Values estimated by a neural network for materials that may not exist

Ho2Pt in Pnma / ML-r2SCAN / imaginary dielectric function ε_2 (interband only) at 1.25 eV 19.7
MgPt2GaGe in P42/m / ML-r2SCAN / imaginary dielectric function ε_2 (interband only) at 1.25 eV 24.8
Ba5InNiIr in P-1 / ML-r2SCAN / imaginary dielectric function ε_2 (interband only) at 1.25 eV 18.6
Sb8ZnIn2 in C2/m / ML-r2SCAN / imaginary dielectric function ε_2 (interband only) at 1.25 eV 40.4
Y2Pt5B4 in Fmmm / ML-r2SCAN / imaginary dielectric function ε_2 (interband only) at 1.25 eV 23.7
BaCNi in P21/m / ML-r2SCAN+rVV10 / imaginary dielectric function ε_2 (interband only) at 1.25 eV 12.9
TiVIrZn in F-43m / ML-r2SCAN / imaginary dielectric function ε_2 (interband only) at 1.25 eV 19.1
La2IrTa2 in C2/m / ML-r2SCAN / imaginary dielectric function ε_2 (interband only) at 1.25 eV 31.8
AlAu3In2 in P6/mmm / ML-r2SCAN / imaginary dielectric function ε_2 (interband only) at 1.25 eV 35.1
TiFeCu8PtRh2 in I-4m2 / ML-r2SCAN / imaginary dielectric function ε_2 (interband only) at 1.25 eV 41.4
Ba2SrTi4Al10W22 in P4/mmm / ML-r2SCAN / imaginary dielectric function ε_2 (interband only) at 1.25 eV 28.6
TbMgAu2Al2 in P-3m1 / ML-r2SCAN / imaginary dielectric function ε_2 (interband only) at 1.25 eV 19.3